# Predictions of a model fitted to DFT for possibly hypothetical materials (not simulated directly)

| Compound | Symmetry | Functional | Estimated band gap with spin-orbit coupling [eV] |
|---|---|---|---|
| Y7Pd2Al2 | Imm2 | ML-DFT-r2SCAN | 0.01 |
| AuSbS3 | Pnma | ML-DFT-HSE06 | 1.31 |